compound & method & electron barrier [eV] \\
\hline
NiAl (110)/Li2SiO3 (100) stack & ML-r²SCAN+rVV10 with HSE06 band edges & 3.24 \\
Ba (110)/NaCl (001) stack & ML-r²SCAN+rVV10 with HSE06 band edges & 0.87 \\
Hf (0001)/ZrSiO4 (100) stack & ML-r²SCAN+rVV10 with HSE06 band edges & 1.55 \\
In(101) on Ca-ended CaSnO3(010) (orthorhombic perovskite structure) & ML-r²SCAN+rVV10 with HSE06 band edges & 0.37 \\
Re (0001)/BeO (11−20) stack & ML-r²SCAN+rVV10 with HSE06 band edges & 5.18 \\
Pt (111)/LaAlO3 (10−10) stack & ML-r²SCAN+rVV10 with HSE06 band edges & 2.81 \\
CuZn(110) on LaScO3(010) (orthorhombic perovskite structure) & ML-r²SCAN+rVV10 with HSE06 band edges & 3.01 \\
TiN (001)/WO3 (010) stack & ML-r²SCAN+rVV10 with HSE06 band edges & -0.10 \\